Output of a DFT surrogate for possibly hypothetical materials:

| Compound | Symmetry | Theory | Distance to the next conduction band [eV] |
|---|---|---|---|
| orthorhombic Bi2RhS2Br3F2 | P212121, no. 19 | ML-r²SCAN+rVV10 | 0.09 |
| monoclinic BiNiIn2S6 | P21/m, no. 11 | ML-r²SCAN+rVV10 | 0.18 |
| tetragonal NbZnSbO6 | P42/mnm, no. 136 | ML-DFT-r2SCAN | 0.38 |
| Ba4AsPCl2 | Cmce | ML-r²SCAN+rVV10 | 0.08 |
| cubic Cs3OAt | Pm-3m, no. 221 | ML-r²SCAN+rVV10 | 0.69 |
| monoclinic Tl2MoSe4 | C2, no. 5 | ML-DFT-r2SCAN | 0.25 |
| orthorhombic Li2BaAl4Ge4S16 | Iba2, no. 45 | ML-DFT-r2SCAN | 0.03 |
| orthorhombic Ca3Ga2N4 | Pnna, no. 52 | ML-DFT-r2SCAN | 0.66 |